Estimates, from a fitted model

Chapter 3 focuses on MgGeP₂, with an ML-estimated refractive index of 2.96.
In CuCS₃, ML-estimated bulk modulus is 28.1 GPa.
intermetallic CaCu₂ is described by an ML-estimated fusion temperature of 1145 K.
Take the ML-estimated high-frequency relative permittivity of AlBiSeO₆ to be 4.68.